Values estimated by a neural network for possibly hypothetical materials (not first-principles results).

## tetragonal CaTeSe in P-4c2
ML-r2SCAN+rVV10 results
plasma frequency: 5.78 eV

## Sr2Tl9Sn2BiTe in P21/m
ML-DFT (r2SCAN) results
plasma frequency: 2.46 eV